Machine-learning estimates, not calculations

- Mo$_{2}$GaC(10$\bar{1}$2) (P6$_{3}$/mmc) on HfTe$_{2}$(0001) (P$\bar{3}$m1): surrogate r2SCAN+rVV10 work of separation 1.2 J/m²
- Ru$_{5}$Si$_{3}$(010) (Pbam) on Hf$_{3}$Ge$_{2}$(111) (P4/mbm): surrogate r2SCAN+rVV10 work of separation 4.4 J/m²
- MgTe$_{2}$(100) (Pa$\bar{3}$) on LaVO$_{4}$(001) (P2$_{1}$/c): surrogate r2SCAN+rVV10 work of separation 0.6 J/m²
- Fm-3m CoSi2(110) on P-3m1 MgCl2(0001): surrogate r2SCAN+rVV10 (remark: this method failed a lab check: work of separation) work of separation 0.3 J/m²
- MgGeN$_{2}$(100) (Pna2$_{1}$) on TlErS$_{2}$(0001) (R$\bar{3}$m): surrogate r2SCAN+rVV10 work of separation 0.3 J/m²
- HfRu(110) (Pm$\bar{3}$m) on CoAl(100) (Pm$\bar{3}$m): surrogate r2SCAN+rVV10 work of separation 5.2 J/m²
- Ba$_{2}$Nb$_{5}$O$_{9}$(001) (P4/mmm) on AuI(001) (P4$_{2}$/ncm): surrogate r2SCAN+rVV10 (remark: this method failed a lab check: work of separation) work of separation 0.8 J/m²
- P4/nmm Ta2Se(001) on P-1 HfZrO4(101) [baddeleyite (-101)]: surrogate r2SCAN+rVV10 (remark: this method failed a lab check: work of separation) work of separation 0.5 J/m²
- Nb(110) (Im$\bar{3}$m) on InN(0001)B (P6$_{3}$mc): surrogate r2SCAN+rVV10 (remark: this method failed a lab check: work of separation) work of separation 4.7 J/m²